Please note that all values here are machine-learned estimates of the indicated method's results, not actual calculations or measurements. Some random noise has been added.

Within estimated hybrid DFT (HSE06), the association energy for neutral defects (energy released on pairing) for the Mg–Ca complex (MgGe–CaSi) in zinc-blende Si₀.₅Ge₀.₅ (F4̄3m, #216, long-range-ordered alloy) comes to about 2.68 eV.
The short answer is that the estimated DFT (r2SCAN) segregation energy (dopant energy at the best interface site minus that inside the semiconductor) for TiPdGe on Si (100) with Zn occupying one Si site at the interface (remark: an idealized interface) is -2.36 eV.
Our estimated DFT (r2SCAN) estimate of the segregation energy per dopant atom for Sc₃Si₅ (AlB2 type with ordered vacancies) on Ge (100) with one Pd atom in an interstitial position at the interface (remark: an idealized interface) is -1.71 eV.
Q: What is the estimated hybrid DFT (HSE06) association energy (positive = bound) for neutral pair from neutral constituents for Pt<sub>Ti</sub>–Zn<sub>Sr</sub> in antiferrodistortive STO? A: 0.4 eV.
Estimated r2SCAN+rVV10 predicts the relaxed work of separation (cost per unit area of detaching the film, with the impurity on the more favourable face) for Ag (001) deposited over 12.5 atoms/nm² of C on W-terminated WC (0001) (remark: this method has passed no lab check, and failed one on pairs that react) to be 2.01 J m-2.
Using estimated DFT (r2SCAN), we find that the energy of segregation (dopant at the optimal interface site minus dopant in the semiconductor) for substitutional Ga on the Si site at the buried interface of Au-covered Si (111) (remark: an idealized interface) is -1.4 eV.
For C on Si's site next to Cd on Ge's site in zinc-blende SiGe (F-43m, an ordered alloy), we find the estimated hybrid DFT (HSE06) association energy for neutral pair from neutral constituents (isolated defects minus complex) to be about 0.9 eV.
System: Co (0001) deposited over 0.67 ML of B on Mo₂C (101) (remark: not checked against measurements); functional: estimated DFT (r2SCAN); relaxed adhesion energy (work per area to split the interface, minimized over which surface keeps the impurity): about 4.7 J m-2.
The table lists the estimated hybrid DFT (HSE06) complex binding energy (> 0 is attractive) for neutral pair from neutral constituents for a complex of substitutional Br on the O site and B at an interstitial site in MgO (Fm-3m, cubic) as 0.7 eV.
Estimated relaxed separation work (lower of the values for leaving the impurity on the film or on the substrate) for the In (101)/TaN-terminated Ta₂N (11-21) interface after the addition of 8.8 atoms of C per square nanometre (remark: not checked against measurements) (estimated DFT (r2SCAN)): 0.82 J m-2.
The estimated DFT (r2SCAN) value of the segregation energy (best interface site versus semiconductor bulk, negative values favour pile-up) for a single Nb interstitial located at the SiGe (100)/amorphous La₀.₉Ga₀.₁O₁.₅ boundary (remark: an idealized interface; a learned potential made the glass) is -2.5 eV.
Estimated DFT (r2SCAN) | the Ag (111)/IrO₂ (110) interface with C impurities at 1.3e15 cm⁻² (remark: not checked against measurements) | separation energy per unit area (after relaxation, impurity kept on the side that minimizes the energy) | about 0.6 J m-2
For the Ni (001)/LiTaO₃ (11-20) stack with 7.4 atoms/nm² of S between the layers (remark: this method failed a lab check: a work of adhesion's change between two substrates), the estimated r2SCAN+rVV10 relaxed work of separation (cost per unit area of detaching the film, with the impurity on the more favourable face) is 0.5 J m-2.
